Crystal; Symmetry; System; Theory; Remark; Result
PdPtIn; Pnma; (100) surface; ML-r²SCAN+rVV10; -; vacuum work function 4.64 eV
AgMnSiSe₄; Imma; -; ML-HSE06; -; predicted energy gap 0.00 eV
CsNa2BeAgF10; P4; -; ML-r2SCAN; -; formation energy from the elements -2.34 eV atom⁻¹
face-centered cubic palladium; -; tin dissolved at low concentration; ML-r2SCAN; -; solution energy relative to the elemental solute -2.04 eV
amorphous B48Fe37Ge8Li7 oxide; -; -; ML-r²SCAN+rVV10; a learned potential made the glass; tensile modulus 59 GPa
LuNbO₄ (lutetium niobate); P2/c; Lu vacancy diffusion, ion charge: 3, path: the easiest; ML-r²SCAN on a learned potential's paths; -; migration barrier Em 2.68 eV
Zn₁₅Hf₁₆SnO₄₈; R3; -; ML-HSE06; -; predicted energy gap 3.53 eV
La₃Fe₂Cu₁₀Sb₃O₂₅; P2₁/c; -; ML-r²SCAN+U; -; average electron effective mass 9.1 m₀
Cu2In2O5; P2/c; -; ML-r2SCAN; -; mh* 5.6 m₀
Ni₉Mn₂Au; P4/mmm; -; ML-r2SCAN; without LO-TO splitting; maximum zone-center phonon frequency (no LO-TO splitting) 299 cm^-1
GaAs(111)A [F4̄3m] with a HfO₂(001) [P4₂/nmc] overlayer, fit 3; -; -; ML-r²SCAN+rVV10 with HSE06 band edges; -; valence band discontinuity ΔEv (positive if higher in HfO₂) -4.56 eV
Ir(001)/NbN(110) interface; -; -; ML-r²SCAN+rVV10; this method failed a lab check; work of interfacial separation per unit area 4.62 J/m²